Q: What does ML-DFT (r2SCAN) give for neutral V(N) in thorium zirconium scandium nitride (ThZr₄Sc₄N₉) [I4mm] (μ_N at the N-rich limit)?
A: The formation energy is 3.83 eV.

Q: What does ML-DFT (r2SCAN) give for the (01-18) surface of Ta5Cr2C5 [R3m]?
A: The specific surface energy is 2.04 J m-2.